Surrogate-model predictions for real and hypothetical materials.

Q: What does ML-DFT (r2SCAN) give for LuKO2 (R-3m) (remark: without LO-TO splitting)?
A: The top zone-centre optical mode is 496 cm^-1.

Task: estimate the ML-DFT (r2SCAN) result for Y-doped Ti at 600 K.
Answer: intergranular segregation free energy -0.3 eV

Task: estimate the ML model of the study of adsorption in HSE06 (starting from r2SCAN+rVV10's structures) result for a NbScO3(10-11) slab (R-3).
Answer: HSE06 ΔE_ads(O) -1.5 eV

Q: What does ML-DFT (r2SCAN) give for CaMn2GeC (Cmcm)?
A: The bulk elastic modulus is 82 GPa.

Q: What does ML-DFT (r2SCAN) give for InGaP2 (001) with a Hf3Rh5 overlayer?
A: The interfacial energy is 0.5 J/m².

Q: What does ML-r2SCAN+rVV10 give for Lu2Mg4Au8Se7S12 (P1)?
A: The formation energy is -0.7 eV atom⁻¹.

Q: What does ML-r2SCAN+rVV10 give for PtSi (111) with a Cu3Au (111) overlayer (remark: this method failed a lab check)?
A: The interface separation energy is 2.6 J/m².

Task: estimate the ML-r2SCAN with hybrid band edges result for the Al0.9Hf0.1O1.55/SiGe interface (remark: a learned potential made the glass; this method failed a lab check).
Answer: electron barrier from the semiconductor into the insulator 2.1 eV

Q: What does ML-r2SCAN+rVV10 give for C13H7F4N (P21)?
A: The bulk elastic modulus is 12 GPa.

Task: estimate the ML-r2SCAN+rVV10 result for Bi3Sn4In2Sr2 (Cmmm).
Answer: modulus of rigidity 9 GPa

Task: estimate the ML-DFT (PBEsol) result for Mo3Nd2O12 (Pbcn).
Answer: modulus of rigidity 13 GPa

Task: estimate the ML model of a dielectric-dependent hybrid with spin–orbit coupling result for β-Al0.25Ga1.75O3/β-InLuO3 on β-Al0.75Ga1.25O3(−201) (remark: this method failed a lab check).
Answer: electron barrier from the first layer into the second layer 0.1 eV

Task: estimate the ML-DFT (r2SCAN) result for Mo2SiO5 (P-1) (temperature: 300).
Answer: isotope-pure κph at T = 300 K, averaged over directions (BTE, r2SCAN) 17 W/(m K)

Q: What does ML-DFT (r2SCAN) give for MgGaF5 (P212121)?
A: The optical permittivity ε_opt is 2.1.

Task: estimate the ML-r2SCAN+rVV10 result for amorphous In0.66Sn0.28Zr0.06O1.67 (remark: a learned potential made the glass).
Answer: energy of formation -1.9 eV atom⁻¹

Task: estimate the ML-DFT (r2SCAN) result for Al6Au5NaTe12 (P2221).
Answer: predicted band gap 1.4 eV

Q: What does ML-DFT (r2SCAN) give for Bi2Sr5N2 (Pc)?
A: The electronic part of the relative permittivity at the r²SCAN level is 10.

Q: What does ML-r2SCAN+rVV10 give for amorphous Mg52B48 oxynitride with 28% N (remark: a learned potential made the glass)?
A: The energy of formation is -2.3 eV atom⁻¹.

Task: estimate the ML-r2SCAN with HSE06 band edges result for nickel replacing aluminum in Al5Bi3O12 (Ia-3d) (remark: further charges may be stable).
Answer: ε(-/0) − Ev 1.2 eV

Task: estimate the ML-r2SCAN+rVV10 result for amorphous Ba0.51Zr0.49O1.49 (remark: a learned potential made the glass).
Answer: elastic modulus (E) 63 GPa

Task: estimate the ML-HSE06 with spin–orbit coupling result for the CdS0.375Se0.5625Te0.0625/ZnSeTe (81.25% Te) heterojunction, (001) orientation, at the in-plane lattice constant of ZnTe (remark: this method failed a lab check).
Answer: hole barrier from the first layer into the second layer -0.7 eV

Q: What does ML-DFT (r2SCAN) give for Ni4Ta3 (I4/mmm)?
A: The plasma frequency is 3.8 eV.

Task: estimate the ML-DFT (r2SCAN) result for CoIr on top of HfSiO4 (remark: a learned potential made the glass; this method failed a lab check).
Answer: metal gate effective work function 5.0 eV

Task: estimate the ML-r2SCAN+rVV10 with HSE06 band edges result for the GaSb (100) [F-43m]/Bi2S3 (100) [Pnma] heterojunction.
Answer: hole barrier from the film into the substrate 2.0 eV

Q: What does ML-DFT (r2SCAN) give for AlCo3Zr3 (Cmcm)?
A: The predicted band gap is 0.0 eV.

Task: estimate the ML-DFT (r2SCAN) result for an AlNi3La3SrSi4B12(01-1) slab (P1).
Answer: γ_surf 1.4 J/m²

Task: estimate the ML-DFT (r2SCAN) result for IrInBa2O6 (C2/m).
Answer: electron effective mass m* 6 mₑ

Q: What does an ML model of a dielectric-dependent hybrid with spin–orbit coupling give for the β-Al0.25In0.25Ga1.5O3/β-(Al0.25Ga0.75)2O3 heterojunction, (001) orientation, at the in-plane lattice constant of β-Al0.5In0.5GaO3 (remark: this method failed a lab check)?
A: The electron barrier from the first layer into the second layer is 0.3 eV.

Task: estimate the ML-DFT (r2SCAN) result for Si (001) with a V3Pt overlayer.
Answer: interfacial energy 0.7 J/m²

Task: estimate the ML-r2SCAN+rVV10 result for In2Ba3P4 (C2/c).
Answer: hole effective mass mh* 0.5 mₑ

Task: estimate the ML-r2SCAN+rVV10 result for an AgRbTe(011) slab (P21/c).
Answer: E_vac − E_VBM 3.8 eV

Task: estimate the ML-r2SCAN+rVV10 result for amorphous Zr0.57Hf0.25Al0.18OxNy (N/(N+O) = 0.3) (remark: a learned potential made the glass).
Answer: dens. 6.4 g/cm³